NaCuAlSe3 (P21/m) was studied in ML-r2SCAN, where its transport spin polarization equals -11 %.
Zr2IrAl (P21/m) was studied in ML-r2SCAN, where its transport spin polarization equals 6 %.
Within ML-r2SCAN, Zn2CuNi4Pd8Rh (C2/m) is found to have a transport spin polarization of 55 %.
Th2Cr3Si (R-3m) was studied in ML-r2SCAN, where its transport spin polarization equals -4 %.
Within ML-r2SCAN, Hf2NpCo2Ni8 (Imm2) is found to have a transport spin polarization of 0 %.
Within ML-r2SCAN, Mg6GaSn4Ru (Cmmm) is found to have a transport spin polarization of 11 %.
Within ML-r2SCAN, NiPt2Rh (P4/mmm) is found to have a transport spin polarization of 2 %.
Within ML-r2SCAN, LaPt3Cu (Imma) is found to have a transport spin polarization of 4 %.